Surrogate-model predictions for possibly hypothetical materials (not simulated directly):

ML-DFT-r2SCAN run on Au₄Ag₂PdBa in R-3m, #166 finished: Drude plasma energy ħΩ_p = 4.65 eV
ML-DFT-r2SCAN run on Sn₃Pt₂Sr₃ in Cmcm, #63 finished: Drude plasma energy ħΩ_p = 3.17 eV
ML-r2SCAN+rVV10 run on Sr12Mg6B3As8N2 in P-62m finished: Drude plasma energy ħΩ_p = 1.33 eV
ML-DFT-r2SCAN run on Y₃Ti₃Co₅B₂RhN in P2/m, #10 finished: Drude plasma energy ħΩ_p = 2.02 eV
ML-r2SCAN+U run on Mn₂Bi₂Sb₂OsRuO₁₆ in Cmmm, #65 finished: Drude plasma energy ħΩ_p = 1.02 eV
ML-DFT-r2SCAN run on Ca₅SrBa₆ in C2/m, #12 finished: Drude plasma energy ħΩ_p = 1.55 eV
ML-r2SCAN+rVV10 run on Pd₅S₈O₂ in Cm, #8 finished: Drude plasma energy ħΩ_p = 1.46 eV
ML-DFT-r2SCAN run on Al₅Pt₂Y₄ in P2/m, #10 finished: Drude plasma energy ħΩ_p = 3.96 eV
ML-DFT-r2SCAN run on Mn2CuSn2 in Pmma finished: Drude plasma energy ħΩ_p = 3.01 eV
ML-DFT-r2SCAN run on Ca3Ni7Cu2 in R-3m finished: Drude plasma energy ħΩ_p = 2.82 eV
ML-DFT-r2SCAN run on Ti₄InS₈ in F-43m, #216 finished: Drude plasma energy ħΩ_p = 0.76 eV
ML-DFT-r2SCAN run on Sc2MgRh2As3 in Immm finished: Drude plasma energy ħΩ_p = 2.93 eV
ML-DFT-r2SCAN run on Pd₂HfGe₂ in I4/mmm, #139 finished: Drude plasma energy ħΩ_p = 5.11 eV
ML-DFT-r2SCAN run on AlSr in Pnma, #62 finished: Drude plasma energy ħΩ_p = 2.48 eV
ML-DFT-r2SCAN run on Cu₂AlGe₉ in P-3m1, #164 finished: Drude plasma energy ħΩ_p = 3.63 eV
ML-DFT-r2SCAN run on Nb₈FeTi₃ in R3m, #160 finished: Drude plasma energy ħΩ_p = 3.45 eV
ML-r2SCAN+rVV10 run on Ti₂V₂SiPtSe₁₂ in P4mm, #99 finished: Drude plasma energy ħΩ_p = 1.37 eV
ML-DFT-r2SCAN run on Cu₂Mn₄Te₉ in R-3c, #167 finished: Drude plasma energy ħΩ_p = 2.87 eV
ML-DFT-r2SCAN run on AlNi₄Ge₂Pt₈ in P-6m2, #187 finished: Drude plasma energy ħΩ_p = 3.32 eV
ML-DFT-r2SCAN run on Sr2Zn3GaGe4 in P-4m2 finished: Drude plasma energy ħΩ_p = 5.10 eV
ML-DFT-r2SCAN run on Fe5Te4 in I4/m finished: Drude plasma energy ħΩ_p = 2.03 eV
ML-DFT-r2SCAN run on Ba2Ru4CuLa3 in P312 finished: Drude plasma energy ħΩ_p = 2.12 eV
ML-DFT-r2SCAN run on Zr₆Si in Cmme, #67 finished: Drude plasma energy ħΩ_p = 2.45 eV
an ML model of the bands' velocities (r2SCAN, with PBEsol's spin-orbit correction) run on Cu₂TaCaAs₃ in P222₁, #17 finished: plasma energy ħω_p (r2SCAN) = 1.64 eV
ML-DFT-r2SCAN run on InY₃N in P6₃/mmc, #194 finished: Drude plasma energy ħΩ_p = 2.42 eV
ML-DFT-r2SCAN run on CoGa₂Sc₃B₈ in P-3m1, #164 finished: Drude plasma energy ħΩ_p = 2.87 eV
ML-DFT-r2SCAN run on Sn₄S₅ in I4/m, #87 finished: Drude plasma energy ħΩ_p = 3.47 eV
ML-DFT-r2SCAN run on Sr2Pd3Si5 in Ibam finished: Drude plasma energy ħΩ_p = 3.54 eV
ML-DFT-r2SCAN run on Ga₂AgRhLa in P4/nmm, #129 finished: Drude plasma energy ħΩ_p = 4.17 eV
ML-DFT-r2SCAN run on BaPtGa in P213 finished: Drude plasma energy ħΩ_p = 3.17 eV
ML-DFT-r2SCAN run on Co₇Cu₈NiGe₈Ir₈ in Cmmm, #65 finished: Drude plasma energy ħΩ_p = 3.28 eV
ML-DFT-r2SCAN run on Ga₅ZnV₂ in P-4m2, #115 finished: Drude plasma energy ħΩ_p = 2.48 eV